Properties predicted by machine learning for possibly hypothetical materials (not simulated directly)

AlNb4 [No. 87]
functional: ML-r²SCAN
modulus of rigidity (G): 46.5 GPa

Co12Sb8TeS3 [P21/m]
functional: ML-r²SCAN
modulus of rigidity (G): 64 GPa

Ga2TaZr [No. 62]
functional: ML-r²SCAN
modulus of rigidity (G): 87 GPa

CS2Tm3 [No. 12]
functional: ML-r²SCAN
modulus of rigidity (G): 83 GPa